Estimates, from a fitted model

For each compound: ML-estimated Debye temperature θ_D [kelvins]; ML-estimated linear thermal expansion coefficient [ppm/°C]; ML-estimated highest phonon frequency [cm⁻¹]; ML-estimated bulk modulus [GPa]
Im-3m V0.84Nb0.16, 340 8 280 157
K0.95Ni1.86Se1.8S0.2, 210 28 296 38.1
LaNi2P1.6Ge0.4, 400 15 333 121
Cr1.93Fe0.07GeC, 480 11 616 177
TiNb4Mo2O18 (titanium niobium molybdenum oxide), 420 3.7 1010 88
Mo0.1W0.9C (molybdenum tungsten carbide), 670 4.1 705 392
LaPt1.62Si0.38 (lanthanum platinum silicide) (I4_1md), 200 11 302 126
YRh3Si2, 470 9 420 185
Zr0.95Ti0.05As1.58Se0.39, 360 11 274 116
Sc-Pt-In compound ScPtIn, 240 13 231 124
Mg-V compound Mg7V3, 400 15 312 63
Ba0.01Sr2.99ZnPtO6, 390 13 630 131
BaMg2As2 (barium magnesium arsenide) (I4/mmm), 320 13 276 44.6
CaSi2B1.98Bi0.02O8, 720 7.6 1208 110
CaMg2Zn2As2O2, 350 15 495 74
La-Tb-Zn-Ir compound La6Tb3Zn3Ir4, 170 12 178 66
NiLuSe (nickel lutetium selenide), 250 14 227 87
HfPd2Ge (hafnium palladium germanide), 210 13 186 156
GeIrMo, 340 8 291 237
Ba12Si6Cr2O15, 290 12 780 66
Ca2LaB2Rh2C5, 410 9 1489 118
Ti-Sn compound Ti3Sn, 300 12 283 111
Hf-Ir-Sn compound HfIrSn, 250 9 199 172
HfAlPt2, 230 10 260 201